# Properties predicted by machine learning (not calculations)

ML-DFT (r2SCAN) gives AgIn12Bi3 (space group P4/mmm) an estimated band gap E_g of 0.00 eV.
ML-DFT (r2SCAN) gives Ir₂Rh₇Au₇ (space group P4mm, #99) an estimated band gap E_g of 0.00 eV.
ML-r2SCAN+rVV10 gives MgSbO₂Cl (space group P2₁/m, #11) an estimated band gap E_g of 3.59 eV.
ML-r2SCAN+rVV10 gives K2TeO3 (space group P-3) an estimated band gap E_g of 3.91 eV.
ML-DFT (r2SCAN) predicts that La₂Y₈Ni₅Pd₅ (space group Cm, #8) has an estimated band gap E_g of 0.00 eV.
ML-DFT (r2SCAN) gives Hf₉Ta₄Se (space group P6₃/mmc, #194) an estimated band gap E_g of 0.00 eV.
ML-DFT (r2SCAN) gives K₄SrU₃O₁₂ (space group Im3̄m, #229) an estimated band gap E_g of 2.31 eV.
ML-r2SCAN+U+rVV10 predicts that PbSn₅Br₁₂ (space group P1, #1) has an estimated band gap E_g of 2.65 eV.